Source of all values: a machine-learned model estimating the named method's output, not calculations or measurements. Some random noise has been added.

In this work, the binding energy (energy released on pairing) for neutral pair from neutral constituents for the F-C pair (F_i–C_Ge) in zincblende GeSi (an ordered alloy) at the surrogate HSE level is 1.0 eV.
For the E_bind (> 0 is attractive) for neutral pair from neutral constituents for a Hf-on-Si substitution next to an interstitial Cr atom (Hf_Si–Cr_i) in zinc blende SiGe (F-43m, #216, chemically ordered alloy), the surrogate HSE value is about 0.3 eV.
The short answer is that the surrogate HSE pairing energy (isolated defects minus complex) for neutral defects for Bi on Ge's site next to Na on Ge's site in zinc-blende SiGe (F-43m, an ordered alloy) is 1.93 eV.
Estimated binding energy for neutral pair from neutral constituents (energy released on pairing) for B_i-La_Si in Si-I (surrogate HSE): 3.31 eV.
For the E_bind (neutral defects, positive if bound) for W on Si's site next to interstitial Ti in diamond cubic Si (Fd-3m), the surrogate HSE value is 2.30 eV.
In the case of a vacancy with two N and two In on neighbouring lattice sites in diamond cubic Si, the cluster binding energy (isolated neutral vacancy and dopants minus the neutral cluster) from surrogate HSE is 7.7 eV.
With surrogate HSE, the binding energy (positive if they attract) (between neutral defects) for the Si vacancy adjacent to an In-for-Si substitution in zincblende SiGe (an ordered alloy) is 1.66 eV.
In the surrogate HSE description of a single GeN2V defect in diamond cubic silicon (No. 227), the vacancy-dopant cluster binding energy (amount by which the neutral cluster lies below all its isolated neutral parts) is 5.42 eV.
The surrogate HSE prediction for the binding energy of the added interstitial of a single Be4V defect in diamond-cubic Ge (Fd-3m) after capturing a single S interstitial (remark: all defects neutral) is 5.88 eV.
For a system consisting of the Ta interstitial trapped by the dopant-decorated vacancy SiV in diamond-cubic Ge (Fd-3m, #227), the surrogate HSE trapping energy (energy released when the neutral cluster binds one more neutral interstitial) is 3.8 eV.
According to surrogate HSE, the binding energy (positive if they attract) (between neutral defects) for an interstitial Ni atom complexed with an interstitial Ni atom in germanium equals 0.89 eV.
